Estimates, from a fitted model

Columns: ML-estimated volume per atom [Å³]; ML-estimated enthalpy of formation from the elements [eV/atom]; ML-estimated melting temperature [K]; ML-estimated compression modulus [GPa]
AgZnCs2C5O5N5 (Pmn21, orthorhombic) 17.7 -0.75 650 20.9
CuH20Ir4C6O6 9.6 -0.45 530 25.0
MnK2Te2S6 (P21/c, monoclinic) 27 -0.66 740 19.9
Pb2Al2O7 11.3 -2.0 1600 182
Ga6K2Si3Te14 32 -0.49 890 21.9
Ta0.1AlV1.9C (P63/mmc) 12.1 -0.48 2200 175
BHSi3ClO2 17.0 -1.2 770 22.5
KYbP1.3As0.7O7 14.2 -2.7 1500 64
KCoF4 14.2 -2.5 980 44.6
Bi6BaAs4O20 14.6 -1.6 1200 74
NaLaO3 14.4 -2.5 1400 74
Ce2K3F9 16.4 -3.8 1200 50.1
Ti2As4C2GaO17 13.6 -1.9 960 39.7
Cu6LiBr6 23 -0.66 760 34.0
Zr2PrAl20 17.8 -0.28 1300 91
Ag9Mn3Gd2As7 19.2 -0.34 1200 77
BiCuNO 14.7 -0.24 1100 97
La3PrFe8P8 16.3 -1.0 1700 106
Si2MoH7Se4N4Cl 15.9 -0.56 670 17.7
Cr23O6 11.3 -0.58 1800 170
CsN2.9O0.1 22 -0.08 620 17.1
KC4O3N2H4I 13.9 -0.65 540 10.5
AgCoC4O4 (Pbcm) 16.6 -0.59 810 28.4
Ru2Sr3NaO9 13.0 -2.1 1600 107